Zn$_{11}$SnTe$_8$Se$_4$ in P1, triclinic, ($\bar{1}$11) slab by ML-r2SCAN -> surface energy γ 0.29 J m-2
Ge$_8$S$_9$Sb$_{16}$Te$_{67}$ glass by ML-r²SCAN+D3 (remark: a learned potential made the glass) -> ΔE$_{form}$ 0.02 eV/atom